Rough figures, taken from calculations and perturbed at random.

Turning to an Ag₂SiO₃(001)/Ag₂O(110) heterostructure, the approximate r2SCAN+rVV10 with HSE06 band edges conduction band offset E_c(Ag₂SiO₃) − E_c(Ag₂O) amounts to about 0.4 eV.
In the case of a Sr₃P₂O₈(0001)/BeAl₂O₄(100) heterostructure, the conduction band offset E_c(Sr₃P₂O₈) − E_c(BeAl₂O₄) from approximate r2SCAN+rVV10 with HSE06 band edges is -1.0 eV.
The conduction band offset E_c(GaP) − E_c(MgO₂H₂) that approximate r2SCAN+rVV10 with HSE06 band edges assigns to F-43m GaP(110) on P-3m1 MgO2H2(0001) is -4.29 eV.
Method: approximate r2SCAN+rVV10 with HSE06 band edges; property: conduction band offset E_c(MgS) − E_c(Ba₂NF); structure: a MgS(100)/Ba₂NF(101̄4) heterostructure; value: 0.86 eV.
The conduction band offset E_c(SiC) − E_c(Sr₂ZnN₂) that approximate r2SCAN+rVV10 with HSE06 band edges assigns to a SiC(100) (F4̄3m)/Sr₂ZnN₂(001) heterostructure is 0.12 eV.
If you need the conduction band offset E_c(Cs₂SnCl₆) − E_c(GdAlO₃) for Fm-3m Cs2SnCl6(110) on Pnma GdAlO3(100) (remark: 4f levels left out), approximate r2SCAN+rVV10 with HSE06 band edges gives -4.29 eV.
Note that the approximate r2SCAN+rVV10 with HSE06 band edges conduction band offset E_c(KHoS₂) − E_c(PbS) for R-3m KHoS2(10-14) on Fm-3m PbS(110) (remark: 4f levels left out) is 1.3 eV.
Based on approximate r2SCAN+rVV10 with HSE06 band edges, the conduction band offset E_c(Ca₃AsN) − E_c(SiC₂N₄) for a Ca₃AsN(100)/SiC₂N₄(110) heterostructure is estimated at -1.9 eV.
The approximate r2SCAN+rVV10 with HSE06 band edges number for the conduction band offset E_c(BaMg₂P₂) − E_c(Ba₂MgWO₆) of a BaMg₂P₂(0001)/Ba₂MgWO₆(111) heterostructure is 1.15 eV.
The conduction band offset E_c(ZnPtF₆) − E_c(FeAs₂) for a ZnPtF₆(011̄2)/FeAs₂(010) heterostructure, according to approximate r2SCAN+rVV10 with HSE06 band edges, is 0.3 eV.
The short answer is that the approximate r2SCAN+rVV10 with HSE06 band edges conduction band offset E_c(Ba₃W₂O₉) − E_c(SiC) for a Ba₃W₂O₉(112̄3)/SiC(110) (F4̄3m) heterostructure is -0.14 eV.
The table lists the approximate r2SCAN+rVV10 with HSE06 band edges conduction band offset E_c(TlAlF₄) − E_c(HfO₂) for a TlAlF₄(001)/ferroelectric orthorhombic HfO₂(100) heterostructure as 1.2 eV.
